Machine-learning estimates, not calculations

compound  space group  system  theory  remark  result
4H-SiC  -  Hᵢ–S_{Si} center  ML-DFT-HSE06  shallow levels aren't counted  (-/0) level's depth below the conduction band minimum 0.44 eV
wurtzite GaN  P6₃mc  Hᵢ–Si_{N} center  ML-estimated DFT-HSE06  shallow levels aren't counted  (0/+) level's depth below the conduction band minimum 2.48 eV
zinc-blende InP  F-43m  Cu on In's site next to interstitial Cl  ML-estimated DFT-HSE06  shallow levels aren't counted  (-/0) level's depth below the conduction band minimum 1.1 eV
sinoite (Si₂N₂O)  -  Coᵢ–Y_{Si} center  surrogate DFT-HSE06  shallow levels aren't counted  (-/0) level's depth below the conduction band minimum 1.02 eV
α-quartz GeO₂  P3₁21  Geᵢ–C_{O} center  ML-estimated DFT-HSE06  shallow levels aren't counted  (+/2+) level's depth below the conduction band minimum 2.99 eV
monoclinic HfO2  P21/c  Na on Hf's site next to Si on Hf's site  surrogate DFT-HSE06  shallow levels aren't counted  (0/+) level's depth below the conduction band minimum 5 eV
zinc-blende GaP  -  Se_{P}–Re_{Ga} center  estimated DFT-HSE06  shallow levels aren't counted  (0/+) level's depth below the conduction band minimum 0.83 eV
monoclinic ZrO2  P21/c  Sr on Zr's site next to interstitial Li  ML-estimated DFT-HSE06  shallow levels aren't counted  (-/+) level's depth below the conduction band minimum 4.05 eV
cubic In₂O₃  -  Vac_{In}–Vac_{In} center  surrogate DFT-HSE06  shallow levels aren't counted  (+/2+) level's depth below the conduction band minimum 2.01 eV
α-SnO  P4/nmm  Be on Sn's site next to C on O's site  ML-predicted DFT-HSE06  shallow levels aren't counted  (2+/3+) level's depth below the conduction band minimum 0.15 eV
B4 ZnO  -  Sb_{Zn}–Ga_{Zn} center  ML-DFT-HSE06  shallow levels aren't counted  (2+/3+) level's depth below the conduction band minimum 1.28 eV